Formula & Symmetry & Method & Work function [eV] \\
\hline
V$_3$Fe$_2$Ru$_2$(11$\bar{2}$3) surface & R$\bar{3}$m, No. 166 & ML-r2SCAN meta-GGA & 4.09 \\
MgIr$_2$Si(011) surface & Pnma, No. 62 & ML-r2SCAN meta-GGA & 3.98 \\